Formula; Space group; System; Functional; WF [eV]
Sc7As3Se; P3m1; (11-20) surface; ML-r2SCAN+rVV10; 3.37
Ba3Ga2Al3; P63/mmc; (0001) surface; ML-DFT-r2SCAN; 2.18
Mg2 Ti3 Zr1 (02-21); P-3m1, trigonal; -; ML-DFT-r2SCAN; 3.60
CsCu2Al2; I4/mmm; (103) surface; ML-r2SCAN+rVV10; 2.89
Ba1 Mg1 (201); P2_13, cubic; -; ML-DFT-r2SCAN; 2.43
Ca1 Ni2 Zr1 (101); P4/mmm, tetragonal; -; ML-DFT-r2SCAN; 3.09
Ga1 Gd4 Te3 (201); P2/c, monoclinic; -; ML-DFT-r2SCAN; 3.28
BaPr3Cu4; Pmmm; (100) surface; ML-r2SCAN+rVV10; 2.85